Estimates for ideal, clean interfaces

surrogate r²SCAN+rVV10 gives Pm-3m Ti3AlN(110) on Fm-3m TiN(100) a W_sep of 3.6 J/m2.
surrogate r²SCAN+rVV10 predicts that Pt(100) [Fm-3m] covered by Zr5Al3C(10-11) [P63/mcm] has a W_sep of 5.4 J/m2.
surrogate r²SCAN+rVV10 predicts that Im-3m Ta(111) on P6222 NbSi2(0001) has a W_sep of 4.5 J/m2.
surrogate r²SCAN+rVV10 predicts that Al3Sc(111) on Ta2O5(100) (B-type pentoxide type) (remark: this method failed a lab check: a work of adhesion's change between two substrates) has a W_sep of 1.3 J/m2.
surrogate r²SCAN+rVV10 gives La(110) [Fm-3m] covered by MgCu2(100) [Fd-3m] a W_sep of 2.5 J/m2.
surrogate r²SCAN+rVV10 gives P6/mmm ThNi2(10-11) on Fm-3m Rb2S(110) (remark: this method failed a lab check: work of separation) a W_sep of 0.8 J/m2.
surrogate r²SCAN+rVV10 predicts that NiAl(110) [Pm-3m] covered by TiAlN2(110) [P4/mmm] [rock salt (100)] has a W_sep of 1.7 J/m2.
surrogate r²SCAN+rVV10 predicts that Pmn21 Cu2ZnSiS4(110) on P63mc AlN(10-10) has a W_sep of 0.9 J/m2.
surrogate r²SCAN+rVV10 gives P63/mmc MnAs(10-10) on Fddd RuGa2(010) (remark: this method failed a lab check: work of separation) a W_sep of 2 J/m2.
surrogate r²SCAN+rVV10 predicts that P2/c MgWO4(010) on Pm-3m TlCl(100) has a W_sep of 0.2 J/m2.
surrogate r²SCAN+rVV10 gives LiGa(111) [Fd-3m] covered by CuSe2(010) [Pnnm] a W_sep of 1.9 J/m2.
surrogate r²SCAN+rVV10 predicts that CaSnF6(11-20) [R-3] covered by TaMoN(001) [P4/nmm] (remark: this method failed a lab check: work of separation) has a W_sep of 1.2 J/m2.
surrogate r²SCAN+rVV10 gives InSb(110) [F-43m] covered by Re(0001) [P63/mmc] (remark: this method failed a lab check: work of separation) a W_sep of 2 J/m2.
surrogate r²SCAN+rVV10 predicts that P21/m TaS3(10-2) on Cmcm SrSn(010) has a W_sep of 0.8 J/m2.
surrogate r²SCAN+rVV10 gives Re(0001) on NbC(110) (rock salt type) (remark: this method has passed no lab check, and failed one on pairs that react) a W_sep of 5.3 J/m2.
surrogate r²SCAN+rVV10 predicts that Pnma ZrGe(001) on Cmc21 ZrGeTe4(010) (remark: this method failed a lab check: work of separation) has a W_sep of 0.8 J/m2.
surrogate r²SCAN+rVV10 predicts that W(110) on TiO2-terminated SrTiO3(001) (cubic perovskite type) (remark: this method failed a lab check: a work of adhesion's change between two substrates) has a W_sep of 2.1 J/m2.
surrogate r²SCAN+rVV10 gives MgPSe3(0001) [R-3] covered by Mg(0001) [P63/mmc] (remark: this method failed a lab check: work of separation) a W_sep of 0.3 J/m2.
surrogate r²SCAN+rVV10 gives Pd(110) [Fm-3m] covered by CoGe2(110) [Cmce] a W_sep of 3.9 J/m2.
surrogate r²SCAN+rVV10 predicts that Pm-3m LaCd(100) on Pm-3m MgAu(111) has a W_sep of 2.6 J/m2.
surrogate r²SCAN+rVV10 gives Pb(111) on ScPO4(100) (zircon structure) (remark: this method failed a lab check: a work of adhesion's change between two substrates) a W_sep of 0.4 J/m2.
surrogate r²SCAN+rVV10 predicts that GaF3(10-14) [R-3c] covered by Au(100) [Fm-3m] (remark: this method failed a lab check: work of separation) has a W_sep of 0.5 J/m2.
surrogate r²SCAN+rVV10 predicts that Ca(110) [Fm-3m] covered by RuAl(110) [Pm-3m] has a W_sep of 2.2 J/m2.
surrogate r²SCAN+rVV10 predicts that La2O2Se(0001) [P-3m1] covered by CuAl(001) [C2/m] (remark: this method failed a lab check: work of separation) has a W_sep of 1.3 J/m2.